Compound, Symmetry, Case, Theory, Remark, Acceptor ionization energy (0/1-) [eV]
aluminum nitride (AlN), P63mc, N self-interstitial, ML-DD-RSH-CAM, further charges may be stable, 3.6
BST50 (BaSrTi2O6), Fm-3m, O vacancy defect, ML-DD-RSH-CAM, further charges may be stable, 4.0
CaGeO5Si, C2/c, Li dopant on a Ca site, ML-DD-RSH-CAM, further charges may be stable, 2.4
silicon disulfide (SiS2), I-42d, antisite Si on the S sublattice, ML-DD-RSH-CAM, further charges may be stable, 3.1
double perovskite Ca2MgO6Te, -, antisite Mg on the Ca sublattice, ML-DD-RSH-CAM, further charges may be stable, 6.2
Rb2MgGeO4, I-4, Rb on Mg's site, ML-DD-RSH-CAM, further charges may be stable, 3.4
Na8N2Te, I41md, Na vacancy, ML-HSE06 hybrid DFT, further charges may be stable, 0.7
Bi2MgS4, Fd-3m, Bi on Mg's site, ML-r²SCAN with HSE06 band edges, further charges may be stable, 1.9
C14H10N2O2, P-1, N on C's site, ML-HSE06 hybrid DFT, further charges may be stable, 2.1
zirconium germanate (ZrGeO4), I41/a, antisite Ge on the Zr sublattice, ML-r²SCAN with HSE06 band edges, further charges may be stable, 4.0
As4BeCdSn2, I-4, Sb dopant on a Sn site, ML-r²SCAN+rVV10 with HSE06 band edges, further charges may be stable, 1.0
AlGa3O6, P-1, Mg dopant on an Al site, ML-HSE06 hybrid DFT, further charges may be stable, 0.7
Ag2ZnSiS4, Pc, Li on Zn's site, ML-r²SCAN with HSE06 band edges, further charges may be stable, 0.3
BaYCuTe3, Cmcm, interstitial H, ML-r²SCAN+rVV10 with HSE06 band edges, further charges may be stable, 0.7
Al2SSe2, I41md, Se vacancy defect, ML-r²SCAN+rVV10 with HSE06 band edges, further charges may be stable, 2.9
SiP3, Imma, Si vacancy, ML-DD-RSH-CAM, further charges may be stable, 0.9